According to ML-r2SCAN+rVV10 with HSE06 band edges, a film of Ir<sub>4</sub>Si<sub>5</sub>(001) on cubic CdSe(110) (remark: this method failed a lab check) has an electron Schottky barrier of -0.05 eV.

According to ML-DFT (r2SCAN), KSc(CN<sub>2</sub>)<sub>2</sub> (R-3m, No. 166) has an E<sub>f</sub> of -0.82 eV per atom.

At the ML-r2SCAN+rVV10 with HSE06 band edges level, a film of SrTl(110) on rhombohedral Al<sub>2</sub>O<sub>3</sub>(0001) (remark: this method failed a lab check) shows an electron Schottky barrier of 2.98 eV.

At the ML-DFT (r2SCAN) level, the (0001) surface of Rb<sub>3</sub>Au<sub>3</sub>Si<sub>4</sub> (P-3m1, No. 164) shows a surface energy per unit area of 0.30 J/m².

According to ML-DFT (r2SCAN), Pb<sub>2</sub>InTaO<sub>6</sub> (Aea2, No. 41) (at 300 K) has an isotopically pure lattice thermal conductivity of 1.40 W/(m K).

At the ML-r2SCAN+rVV10 level, amorphous Al56Ga22Cu22 oxide (remark: a learned potential made the glass) shows a volumetric mass density of 4.03 g/cm3.

At the ML-r2SCAN+rVV10 level, GaNb<sub>2</sub>Sb<sub>4</sub> (Im-3m, No. 229) shows an E<sub>f</sub> of -0.11 eV per atom.

At the ML-r2SCAN with HSE06's shift level, melt-quenched amorphous 79.5GeO<sub>2</sub>–12B<sub>2</sub>O<sub>3</sub>–8.4P<sub>2</sub>O<sub>5</sub> (mol%) (remark: a learned potential made the glass; this method failed a lab check) shows a predicted Tauc optical gap of 5.31 eV.

According to ML-r2SCAN+rVV10, bilayer Mg2Tl2Se5 (remark: this method failed a lab check) has a work of separation W<sub>sep</sub> of 0.284 J/m².

At the ML-r2SCAN+rVV10 level, the (10-10) surface of BAsH<sub>6</sub> (R3, No. 146) shows a surface energy per unit area of 0.12 J/m².

According to ML-DFT (r2SCAN), Fe15Ni17 (P1) has an elastic shear modulus of 77 GPa.

According to ML-r2SCAN+rVV10, cubic ZnS(110) with a ZnAs(010) overlayer (remark: this method failed a lab check) has a W<sub>sep</sub> of 0.70 J/m².

According to ML-DFT (r2SCAN), Mg<sub>8</sub>Sn<sub>3</sub>Se<sub>14</sub> (P2/c, No. 13) (temperature: 300) has an isotropic average of the lattice thermal conductivity tensor at room temperature without isotopic disorder (phonon Boltzmann equation, r2SCAN meta-GGA) of 1.51 W/(m K).

At the ML-hybrid DFT (HSE06) level, Mg<sub>2</sub>TaCd<sub>4</sub>GeS<sub>9</sub> (Pnma, No. 62) shows a predicted band gap of 0.60 eV.

At the ML-DFT (r2SCAN) level, Rb3Ti4Cr2Te10 (P2) shows an intraband plasma frequency of 0.77 eV.

According to ML-DFT (r2SCAN), the PtSn<sub>2</sub>–diamond(110) interface has an interfacial energy γ of 4.36 J/m².